At the ML-HSE06 + SOC level, the Si₀.₁₂₅Ge₀.₈₁₂₅Sn₀.₀₆₂₅–Si₀.₇₅Ge₀.₁₂₅Sn₀.₁₂₅ heterointerface on Si(110) (remark: this method failed a lab check) shows a conduction band offset (Si₀.₇₅Ge₀.₁₂₅Sn₀.₁₂₅ relative to Si₀.₁₂₅Ge₀.₈₁₂₅Sn₀.₀₆₂₅) of -0.2 eV.
According to ML-HSE06 + SOC, the GaAs–Al₀.₃₇₅Ga₀.₆₂₅P₀.₆₈₇₅Sb₀.₃₁₂₅ heterointerface on GaP(110) (remark: this method failed a lab check) has a conduction band offset (Al₀.₃₇₅Ga₀.₆₂₅P₀.₆₈₇₅Sb₀.₃₁₂₅ relative to GaAs) of -0.3 eV.
At the ML-HSE06 + SOC level, the Ge–Si₀.₁₈₇₅Ge₀.₇₅Sn₀.₀₆₂₅ heterointerface on Ge(110) (remark: this method failed a lab check) shows a conduction band offset (Si₀.₁₈₇₅Ge₀.₇₅Sn₀.₀₆₂₅ relative to Ge) of 0.0 eV.
According to ML-HSE06 + SOC, Al0.375Ga0.625P/Al0.5Ga0.5As0.125P0.875 on AlAs0.36P0.64(001) (remark: this method failed a lab check) has a conduction band offset (Al₀.₅Ga₀.₅As₀.₁₂₅P₀.₈₇₅ relative to Al₀.₃₇₅Ga₀.₆₂₅P) of 0.0 eV.
According to ML-HSE06 + SOC, the Ga₀.₅₆₂₅In₀.₄₃₇₅P–Al₀.₃₇₅In₀.₆₂₅P heterointerface on GaAs(001) (remark: this method failed a lab check) has a conduction band offset (In₀.₆₂₅Al₀.₃₇₅P relative to In₀.₄₃₇₅Ga₀.₅₆₂₅P) of 0.1 eV.
According to ML-HSE06 + SOC, the In₀.₁₈₇₅Ga₀.₈₁₂₅As₀.₁₈₇₅Sb₀.₈₁₂₅–Ga₀.₈₇₅In₀.₁₂₅Sb heterointerface on InP(001) (remark: this method failed a lab check) has a conduction band offset (In₀.₁₂₅Ga₀.₈₇₅Sb relative to In₀.₁₈₇₅Ga₀.₈₁₂₅As₀.₁₈₇₅Sb₀.₈₁₂₅) of 0.2 eV.
At the ML-HSE06 + SOC level, the In₀.₃₇₅Ga₀.₆₂₅As₀.₅₆₂₅P₀.₄₃₇₅–Ga₀.₈₇₅In₀.₁₂₅As heterointerface on GaAs₀.₅P₀.₅(110) (remark: this method failed a lab check) shows a conduction band offset (In₀.₁₂₅Ga₀.₈₇₅As relative to In₀.₃₇₅Ga₀.₆₂₅As₀.₅₆₂₅P₀.₄₃₇₅) of 0.0 eV.
According to ML-HSE06 + SOC, the In₀.₁₈₇₅Ga₀.₈₁₂₅As₀.₄₃₇₅P₀.₅₆₂₅–GaAs heterointerface on InP(001) (remark: this method failed a lab check) has a conduction band offset (GaAs relative to In₀.₁₈₇₅Ga₀.₈₁₂₅As₀.₄₃₇₅P₀.₅₆₂₅) of -0.2 eV.